Rough figures, taken from calculations and perturbed at random

{"compound": "Hf0.5Zr0.5O2 in hafnia's polar orthorhombic form, with Hf and Zr in alternate (001) planes", "system": "aluminum on the zirconium site beside aluminum in place of one zirconium atom", "method": "approximate HSE06", "remark": "the host may rearrange around Al_Zr–Al_Zr(0)", "binding energy (attraction positive) for Al_Zr(0) + Al_Zr(0) → Al_Zr–Al_Zr(0) [eV]": 0.92}
{"compound": "monoclinic HfO2", "space_group": "P21/c", "system": "La-on-Hf substitution next to an interstitial H atom", "method": "approximate HSE06", "binding energy in the neutral charge state [eV]": 5.02}
{"compound": "3C-SiC", "system": "complex of substitutional O on the C sublattice and O in place of one C atom", "method": "approximate HSE06", "position of the +4/+2 level above the VBM [eV]": 0.15}
{"compound": "wurtzite GaN", "space_group": "P63mc", "system": "complex of Sn replacing a Ga atom and the N vacancy", "method": "approximate HSE06", "binding energy (attraction positive) for Sn_Ga(+1) + v_N(+1) → Sn_Ga–v_N(+2) [eV]": -0.09}
{"compound": "wurtzite AlN", "space_group": "P63mc", "system": "nearest-neighbor pair of an extra, interstitial N atom and an Y_Al substitution", "method": "approximate HSE06", "charge-neutral pair binding energy [eV]": 0.32}
{"compound": "Si", "space_group": "Fd-3m", "system": "C migration by the vacancy mechanism, diamond-cubic, on Si's site, paired with a vacancy of Si, charge -1, unpaired electrons: 1", "method": "approximate r2SCAN", "migration barrier (in all three dimensions) [eV]": 2.9}
{"compound": "Si3N4", "system": "interstitial H atoms with charge +1, β-phase", "method": "approximate r2SCAN", "migration barrier (along [0 0 1]) [eV]": 1.53}
{"compound": "β-Ga2O3", "system": "substitutional Li on the Ga sublattice paired with a Li atom occupying a Ga site", "method": "approximate HSE06", "fixed-charge binding energy (q = -1) [eV]": 1.38}
{"compound": "GeO2", "system": "W on Ge moving with a neighbouring V_Ge with charge -2, rutile", "method": "approximate r2SCAN", "migration barrier (along [0 0 1]) [eV]": 4.55}
{"compound": "sapphire (Al2O3)", "system": "extra H atom between lattice sites in the first coordination shell of the O_i defect", "method": "approximate HSE06", "remark": "the host may rearrange around H_i–O_i(+3)", "+3/+2 transition level relative to the CBM (downward) [eV]": 7.89}
{"compound": "diamond (C)", "system": "N at a site normally held by C directly beside the Ge-on-C substitution", "method": "approximate HSE06", "ε(0/-1) referenced to the valence band edge [eV]": 5.13}
{"compound": "diamond-cubic Ge", "space_group": "Fd-3m", "system": "C_Ge-Sn_Ge complex", "method": "approximate HSE06", "pair binding energy for a Fermi level at mid-gap [eV]": 0.24}